Within ML-r²SCAN+rVV10, the Pt (100)/single-layer PtTe$_{2}$ contact is found to have an unrelaxed work of separation W$_{sep}$ of 2.09 J m⁻².
Within ML-r²SCAN+rVV10, monolayer GeS on PdTe2 is found to have an unrelaxed work of separation W$_{sep}$ of 0.34 J m⁻².
the V (110)/single-layer GaSe contact was studied in ML-r²SCAN+rVV10, where its unrelaxed work of separation W$_{sep}$ equals 3.68 J m⁻².
the Ta (100)/single-layer GaS contact was studied in ML-r²SCAN+rVV10, where its unrelaxed work of separation W$_{sep}$ equals 6.08 J m⁻².
Within ML-r²SCAN+rVV10, monolayer MoSe2 on Hf(10-10) is found to have an unrelaxed work of separation W$_{sep}$ of 2.33 J m⁻².
monolayer Sb2Te3 on NbSe2 was studied in ML-r²SCAN+rVV10, where its unrelaxed work of separation W$_{sep}$ equals 0.31 J m⁻².
Within ML-r²SCAN+rVV10, the Nb (100)/single-layer BiOCl contact is found to have an unrelaxed work of separation W$_{sep}$ of 1.13 J m⁻².
Within ML-r²SCAN+rVV10, the Ta$_{2}$Se/single-layer TiS$_{3}$ contact is found to have an unrelaxed work of separation W$_{sep}$ of 0.44 J m⁻².
the Ag (111)/single-layer GaSe contact was studied in ML-r²SCAN+rVV10, where its unrelaxed work of separation W$_{sep}$ equals 0.50 J m⁻².
Within ML-r²SCAN+rVV10, monolayer WSSe (S side down) on Mo(100) is found to have an unrelaxed work of separation W$_{sep}$ of 1.97 J m⁻².
the Td-MoTe$_{2}$/single-layer Sb$_{2}$Te$_{3}$ contact was studied in ML-r²SCAN+rVV10, where its unrelaxed work of separation W$_{sep}$ equals 0.27 J m⁻².
Within ML-r²SCAN+rVV10, the VTe$_{2}$/single-layer HfSe$_{2}$ contact is found to have an unrelaxed work of separation W$_{sep}$ of 0.27 J m⁻².